## LiAgH6I2N2 (P-1)
ML-r²SCAN+rVV10 results
hole mass: 2.0 m_e

## KSbO3/KTaO3 on SrTiO3(001)
an ML model of a dielectric-dependent hybrid with spin–orbit coupling results
remark: this method failed a lab check
electron barrier from the first layer into the second: 2.6 eV

## Li2Zn3In5Sb11Te3 (R3m)
ML-r²SCAN results
mean lattice thermal conductivity with one isotope of each element at 300 K by the Boltzmann equation in r2SCAN: 2.4 W/(m K)

## Ru2ZrSb (P63/mmc)
ML-r²SCAN results
remark: without LO-TO splitting
highest zone-center phonon frequency: 233 cm⁻¹

## Mg3Hf2ZrN6 (P1), at 300 K
ML-r²SCAN results
isotopically pure lattice thermal conductivity: 11 W/(m K)

## PbZn2(PO4)2 (P21/c)
ML-HSE results
electronic permittivity: 3.0

## (0001)-oriented AlTa2N3 surface (P63/mmc)
ML-r²SCAN results
work function: 3.9 eV

## CaSc3Al6Si5 (I4/mmm)
ML-r²SCAN results
plasma frequency: 3.8 eV

## amorphous Si61Te32Se7
ML-r²SCAN+rVV10 results
remark: a learned potential made the glass
Young's modulus: 41 GPa

## Zr3Au on H-terminated diamond(001)
ML-r²SCAN with HSE06 band edges results
remark: this method failed a lab check
electron barrier: 4.4 eV

## KErTe2(0001) on top of HfIr3(100), fit 3
ML-r²SCAN+rVV10 results
remark: this method failed a lab check
work of separation: 0.7 J/m²

## Li2CdGeS4 (Pmn21)
ML-GW (G0W0 from r²SCAN) results
estimated band gap: 4.1 eV

## Mg4Zn7O11 (Cc)
ML-r²SCAN results
mean electron effective mass: 0.3 electron masses

## HfZr6Bi2 (P-62m)
ML-r²SCAN results
estimated band gap: 0.0 eV

## BaCa3Rh (Pm-3m)
ML-r²SCAN results
formation energy: -0.2 eV per atom

## Ta5Cr4Mn (P4/mmm), single Ta ↔ Mn site swap, charge: 0
ML-r²SCAN results
energy to exchange two nearby atoms: 0.8 eV

## Hf69Ge5Si26 metallic glass (at.%)
ML-r²SCAN+rVV10 results
remark: a learned potential made the glass
density: 11.9 g/cm³

## Fe50Ta27Si23 metallic glass (at.%)
ML-r²SCAN results
remark: a learned potential made the glass
formation energy: -0.1 eV/atom

## monolayer MoSi2N4 on CoSi2(110)
ML-r²SCAN+rVV10 results
unrelaxed work of separation: 0.3 J/m²

## Y2O2S (P-3m1), Mn on Y's site
ML-r²SCAN with HSE06 band edges results
remark: further charges may be stable
transition level above valence band (+1/0): 0.9 eV

## amorphous Al51Si49 oxynitride with 34% N
ML-r²SCAN with HSE06's shift results
remark: a learned potential made the glass; this method failed a lab check
estimated Tauc gap: 5.3 eV

## Cu2B2SeTe3 (C2), Cu vacancy (V_Cu)
ML-DD-RSH-CAM results
remark: further charges may be stable
transition level above valence band (0/-1): 0.0 eV

## praseodymium sesquioxide (Pnma)
ML-r²SCAN results
mean electron effective mass: 0.7 electron masses

## Mg5Cr2N7 (P-1)
ML-r²SCAN results
formation energy: -0.8 eV per atom